Estimated by a model fitted to DFT

Within ML-r2SCAN+rVV10, Pb (100) (Fm-3m) on top of YZn (111) (Pm-3m) is found to have a W_sep of 1.79 J m⁻². Within ML-r2SCAN+rVV10, PdSi (011) (Pnma) on top of LiF (100) (Fm-3m) (remark: this method failed a lab check: work of separation) is found to have a W_sep of 0.35 J m⁻². Within ML-r2SCAN+rVV10, As (0001) (R-3m) on top of Ir (110) (Fm-3m) is found to have a W_sep of 2.77 J m⁻². P213 PtAl(100) on P63mc CdS(11-20) was studied in ML-r2SCAN+rVV10 (remark: this method failed a lab check: work of separation), where its W_sep equals 1.37 J m⁻². Within ML-r2SCAN+rVV10, the brookite-structured TiO2 (110)/Pt (001) interface (remark: this method failed a lab check: a work of adhesion's change between two substrates) is found to have a W_sep of 1.07 J m⁻². Within ML-r2SCAN+rVV10, YbPd (110) (Pm-3m) on top of PdS (110) (P42/m) (remark: this method failed a lab check: work of separation) is found to have a W_sep of 2.91 J m⁻². ErAs (100) (Fm-3m) on top of LaNi2 (110) (Fd-3m) was studied in ML-r2SCAN+rVV10, where its W_sep equals 2.01 J m⁻². NiTe2 (0001) (P-3m1) on top of Ir2P (111) (Fm-3m) was studied in ML-r2SCAN+rVV10, where its W_sep equals 2.19 J m⁻². Within ML-r2SCAN+rVV10, Cmc21 Ca3Ti2O7(110) on Pcca BiGaO3(010) is found to have a W_sep of 0.89 J m⁻². Within ML-r2SCAN+rVV10, Cs (110) (Im-3m) on top of AlSb (110) (F-43m) (remark: this method failed a lab check: work of separation) is found to have a W_sep of 0.74 J m⁻². Within ML-r2SCAN+rVV10, C2/c SrAl4O7(110) on R-3m RbHoS2(0001) is found to have a W_sep of 0.32 J m⁻². Within ML-r2SCAN+rVV10, Hf5Si3 (0001) (P63/mcm) on top of InSe (0001) (P63/mmc) (remark: this method failed a lab check: work of separation) is found to have a W_sep of 2.29 J m⁻². Within ML-r2SCAN+rVV10, MnBi (10-10) (P63/mmc) on top of W (100) (Pm-3n) is found to have a W_sep of 2.9 J m⁻². HfRu (111) (Pm-3m) on top of CaZn2P2 (0001) (P-3m1) was studied in ML-r2SCAN+rVV10 (remark: this method failed a lab check: work of separation), where its W_sep equals 2.94 J m⁻². Cmc21 Ge2ON2(110) on P-3m1 Tm2O2S(01-11) was studied in ML-r2SCAN+rVV10, where its W_sep equals 1.47 J m⁻². Fm-3m TiN(100) on Cmcm CaPtO3(001) was studied in ML-r2SCAN+rVV10 (remark: this method failed a lab check: work of separation), where its W_sep equals 1.99 J m⁻².